Surrogate-model predictions for real and hypothetical materials (not simulated directly)

Formula  Functional  Remark  Work of separation [J/m²]
double-layer Hf₂PSe₂  ML-r²SCAN+rVV10  this method failed a lab check  0.34
double-layer AsSnTe  ML-r²SCAN+rVV10  this method failed a lab check  0.33
double-layer Nb₂S  ML-r²SCAN+rVV10  this method failed a lab check  0.55
double-layer ThGeSe₄  ML-r²SCAN+rVV10  this method failed a lab check  0.28
bilayer TiTeSe  ML-r²SCAN+rVV10  this method failed a lab check  0.33
double-layer AlO(OH)  ML-r²SCAN+rVV10  this method failed a lab check  0.93
double-layer AgInP₂Se₆  ML-r²SCAN+rVV10  this method failed a lab check  0.27
double-layer TaNi₂Se₂  ML-r²SCAN+rVV10  this method failed a lab check  0.37